# Neural-network predictions for materials that may not exist (not simulated directly)

At the ML model of a dielectric-dependent hybrid+SOC level, β-Al1.5In0.5O3/β-AlIn0.25Ga0.75O3 on β-Al0.75In0.5Ga0.75O3(010) (remark: this method failed a lab check) shows a band offset CBM(β-AlIn0.25Ga0.75O3) − CBM(β-Al1.5In0.5O3) of -0.22 eV.

At the ML-r2SCAN+rVV10 with HSE06 band edges level, C(110) [Fd-3m] on top of SrMg2N2(0001) [P-3m1], fit 2 shows a band offset VBM(C) − VBM(SrMg2N2) of -1.23 eV.